Machine-learning estimates, not calculations

I4/mmm TiH2(112) on Pm-3m NdCd(110) by estimated r2SCAN+rVV10 => work of separation 1.99 J/m²
TaB2(0001) (P6/mmm) on a Fe3Si(111) (Fm-3m) substrate by estimated r2SCAN+rVV10 => work of separation 4.55 J/m²
Gd2Ti2O7(110) (Fd-3m) on a ThO2(110) (Fm-3m) substrate by estimated r2SCAN+rVV10 => work of separation 1.11 J/m²
Al4CO4(110) (Cmc2_1) on a Be2C(111) (Fm-3m) substrate by estimated r2SCAN+rVV10 => work of separation 1.37 J/m²
W5Si3(100) (I4/mcm) on a TiSi(001) (Pnma) substrate by estimated r2SCAN+rVV10 => work of separation 2.56 J/m²
film of Pt(111) on TaC(001) (rock salt type) by estimated r2SCAN+rVV10 (remark: this method has passed no lab check, and failed one on pairs that react) => work of separation 3.41 J/m²
Ti8C5(01-15) (R-3m) on a KAs(001) (P2_12_12_1) substrate by estimated r2SCAN+rVV10 (remark: this method failed a lab check: work of separation) => work of separation 1.04 J/m²
Ac2O3(0001) (P-3m1) on a SiO2(001) (I-42d) substrate by estimated r2SCAN+rVV10 => work of separation 2 J/m²